junction between Ga<sub>0.6875</sub>In<sub>0.3125</sub>As and InP, strained to In<sub>0.125</sub>Ga<sub>0.875</sub>As (110) | ML-HSE06 + SOC (remark: this method failed a lab check) | valence band offset ΔE<sub>v</sub> (positive if lower in InP) 0.37 eV
junction between AlP<sub>0.6875</sub>As<sub>0.3125</sub> and In<sub>0.125</sub>Al<sub>0.875</sub>P<sub>0.9375</sub>Sb<sub>0.0625</sub>, strained to Ge (110) | ML-HSE06 + SOC (remark: this method failed a lab check) | valence band offset ΔE<sub>v</sub> (positive if lower in In<sub>0.125</sub>Al<sub>0.875</sub>P<sub>0.9375</sub>Sb<sub>0.0625</sub>) -0.14 eV
junction between In<sub>0.5625</sub>Al<sub>0.1875</sub>Ga<sub>0.25</sub>As and Ga<sub>0.0625</sub>In<sub>0.9375</sub>As, strained to InP (001) | ML-HSE06 + SOC (remark: this method failed a lab check) | valence band offset ΔE<sub>v</sub> (positive if lower in In<sub>0.9375</sub>Ga<sub>0.0625</sub>As) -0.22 eV
junction between Mg<sub>0.25</sub>Cd<sub>0.75</sub>Se and CdTe<sub>0.25</sub>Se<sub>0.75</sub>, strained to GaSb (001) | ML-HSE06 + SOC (remark: this method failed a lab check) | valence band offset ΔE<sub>v</sub> (positive if lower in CdSe<sub>0.75</sub>Te<sub>0.25</sub>) -0.52 eV
GaAs/Al0.125Ga0.875As0.875Sb0.125 on AlAs0.875Sb0.125(001) | ML-HSE06 + SOC (remark: this method failed a lab check) | valence band offset ΔE<sub>v</sub> (positive if lower in Al<sub>0.125</sub>Ga<sub>0.875</sub>As<sub>0.875</sub>Sb<sub>0.125</sub>) -0.04 eV
junction between In<sub>0.25</sub>Ga<sub>0.75</sub>As<sub>0.75</sub>Sb<sub>0.25</sub> and Ga<sub>0.5</sub>In<sub>0.5</sub>As, strained to InP (001) | ML-HSE06 + SOC (remark: this method failed a lab check) | valence band offset ΔE<sub>v</sub> (positive if lower in In<sub>0.5</sub>Ga<sub>0.5</sub>As) 0.25 eV
junction between InP<sub>0.6875</sub>As<sub>0.3125</sub> and Ga<sub>0.6875</sub>Al<sub>0.3125</sub>Sb, strained to InP (001) | ML-HSE06 + SOC (remark: this method failed a lab check) | valence band offset ΔE<sub>v</sub> (positive if lower in Al<sub>0.3125</sub>Ga<sub>0.6875</sub>Sb) -0.96 eV
In0.5Ga0.5As0.6875Sb0.3125/In0.0625Al0.75Ga0.1875Sb on InAs(110) | ML-HSE06 + SOC (remark: this method failed a lab check) | valence band offset ΔE<sub>v</sub> (positive if lower in In<sub>0.0625</sub>Al<sub>0.75</sub>Ga<sub>0.1875</sub>Sb) -0.07 eV
junction between In<sub>0.25</sub>Al<sub>0.625</sub>Ga<sub>0.125</sub>As<sub>0.625</sub>P<sub>0.375</sub> and Ga<sub>0.125</sub>In<sub>0.875</sub>P, strained to InP (110) | ML-HSE06 + SOC (remark: this method failed a lab check) | valence band offset ΔE<sub>v</sub> (positive if lower in In<sub>0.875</sub>Ga<sub>0.125</sub>P) 0.10 eV
In0.0625Al0.4375Ga0.5N/In0.25Al0.75N on AlN(10−10) | ML-HSE06 + SOC (remark: this method failed a lab check) | valence band offset ΔE<sub>v</sub> (positive if lower in In<sub>0.25</sub>Al<sub>0.75</sub>N) -0.07 eV
Zn0.375Cd0.625Se/Cd0.25Mg0.75S0.4375Se0.5625 on GaSb(110) | ML-HSE06 + SOC (remark: this method failed a lab check) | valence band offset ΔE<sub>v</sub> (positive if lower in Cd<sub>0.25</sub>Mg<sub>0.75</sub>S<sub>0.4375</sub>Se<sub>0.5625</sub>) 0.66 eV
junction between GaSb and InP<sub>0.0625</sub>As<sub>0.9375</sub>, strained to GaAs<sub>0.9375</sub>P<sub>0.0625</sub> (110) | ML-HSE06 + SOC (remark: this method failed a lab check) | valence band offset ΔE<sub>v</sub> (positive if lower in InAs<sub>0.9375</sub>P<sub>0.0625</sub>) 0.77 eV
junction between GaSb and GaSb, strained to GaSb (001) | ML-HSE06 + SOC (remark: this method failed a lab check) | valence band offset ΔE<sub>v</sub> (positive if lower in the second layer) 0.00 eV
junction between Cd<sub>0.3125</sub>Mg<sub>0.6875</sub>S<sub>0.1875</sub>Te<sub>0.8125</sub> and InP, strained to ZnTe (001) | ML-HSE06 + SOC (remark: this method failed a lab check) | valence band offset ΔE<sub>v</sub> (positive if lower in InP) -0.16 eV
junction between Al<sub>0.75</sub>Ga<sub>0.25</sub>As<sub>0.8125</sub>Sb<sub>0.1875</sub> and GaSb<sub>0.3125</sub>As<sub>0.6875</sub>, strained to InAs (110) | ML-HSE06 + SOC (remark: this method failed a lab check) | valence band offset ΔE<sub>v</sub> (positive if lower in GaAs<sub>0.6875</sub>Sb<sub>0.3125</sub>) -0.40 eV
junction between Mg<sub>0.4375</sub>Zn<sub>0.5625</sub>S and GaP<sub>0.75</sub>As<sub>0.25</sub>, strained to Zn<sub>0.5625</sub>Mg<sub>0.4375</sub>S (001) | ML-HSE06 + SOC (remark: this method failed a lab check) | valence band offset ΔE<sub>v</sub> (positive if lower in GaAs<sub>0.25</sub>P<sub>0.75</sub>) -1.69 eV